Estimates from a network trained on simulations for possibly hypothetical materials (not calculations).

* Sr6HfGeP4 (I-42d): ML-r²SCAN maximum longitudinal piezoelectric stress coefficient 0.24 C/m2
* CaFe4Se7 (Pmn21): ML-r²SCAN maximum longitudinal piezoelectric stress coefficient 0.23 C/m2
* MgV4Cr3O11 (Pm): ML-r2SCAN+U and HSE06 maximum longitudinal piezoelectric stress coefficient 0.50 C/m2
* Na3Ba3GaP4 (P63mc): ML-r2SCAN+rVV10 and r2SCAN maximum longitudinal piezoelectric stress coefficient 0.29 C/m2
* Mn3P11 (Cm): ML-r²SCAN maximum longitudinal piezoelectric stress coefficient 0.18 C/m2
* MgHg2S3 (Imm2): ML-r2SCAN+rVV10 and r2SCAN maximum longitudinal piezoelectric stress coefficient 0.61 C/m2
* Zn3In2Se6 (R3): ML-r²SCAN maximum longitudinal piezoelectric stress coefficient 0.22 C/m2
* Sr5Tl3Ge2N7 (F-43m): ML-r²SCAN maximum longitudinal piezoelectric stress coefficient 0.38 C/m2
* LaBiHf2O7 (P3121): ML-r²SCAN maximum longitudinal piezoelectric stress coefficient 1.35 C/m2
* Ba5Ga4O10 (Fmm2): ML-r2SCAN+rVV10 and r2SCAN maximum longitudinal piezoelectric stress coefficient 0.75 C/m2
* Li2HgGeSe4 (P-42m): ML-r2SCAN+rVV10 and r2SCAN maximum longitudinal piezoelectric stress coefficient 0.24 C/m2
* Zr10CN4O16 (I-42m): ML-r²SCAN maximum longitudinal piezoelectric stress coefficient 0.59 C/m2
* CoInSe2 (I-42m): ML-r2SCAN+rVV10 and r2SCAN maximum longitudinal piezoelectric stress coefficient 0.14 C/m2
* ZrLi2TeO6 (P1): ML-r2SCAN+U and HSE06 maximum longitudinal piezoelectric stress coefficient 0.89 C/m2
* K6MnZn3Te6S (Pm): ML-r2SCAN and HSE06 maximum longitudinal piezoelectric stress coefficient 0.14 C/m2
* Mg3HgSe4 (Pmn21): ML-r²SCAN maximum longitudinal piezoelectric stress coefficient 0.38 C/m2